Estimated by a model fitted to DFT

formula, functional, remark, interfacial work of separation [J m⁻²]
Fm-3m Al(110) on P63/mmc Ta2GaC(0001), estimated r2SCAN+rVV10, -, 3.9
Pt₃Sn(111)/Sc-terminated ScB₂(0001) stack, estimated r2SCAN+rVV10, "this method has passed no lab check, and failed one on pairs that react", 4.3
hexagonal MoTe₂(0001)/post-perovskite CaPtO₃(011), estimated r2SCAN+rVV10, -, 0.6
tetragonal CuInSe₂(110)/cubic TiCoSb(110), estimated r2SCAN+rVV10, -, 2
hexagonal WN(101̄2)/cubic AlAs(110), estimated r2SCAN+rVV10, this method failed a lab check: work of separation, 2.5
AlB2-type YSi₂(112̄0)/orthorhombic CoB(001), estimated r2SCAN+rVV10, -, 3.1
Pd(001)/V-terminated V₃Si(111) stack, estimated r2SCAN+rVV10, "this method has passed no lab check, and failed one on pairs that react", 4.7
Pm-3m TmAu(100) on Amm2 BaTiO3(100), estimated r2SCAN+rVV10, this method failed a lab check: work of separation, 2.8
Fm-3m TaC(100) on Pm-3m MgAu(111), estimated r2SCAN+rVV10, -, 1.6
tetragonal PtS(101)/monoclinic ZrS₃(001), estimated r2SCAN+rVV10, -, 0.4
tetragonal YPO₄(110)/zircon-type YVO₄(110), estimated r2SCAN+rVV10, -, 1.4
orthorhombic Pd₂B(010)/cubic BP(110), estimated r2SCAN+rVV10, this method failed a lab check: work of separation, 2.5
monoclinic Nb₂Se(001)/B₂₇-TiB(001), estimated r2SCAN+rVV10, -, 2.4
body-centered tetragonal In(101)/tetragonal Ta₃B₂(110), estimated r2SCAN+rVV10, -, 3.1
Mg(0001) on Ta2Si(112) (CuAl2 structure), estimated r2SCAN+rVV10, "this method has passed no lab check, and failed one on pairs that react", 2.3
bcc Nb(100)/cubic YPt₃(100), estimated r2SCAN+rVV10, -, 5.2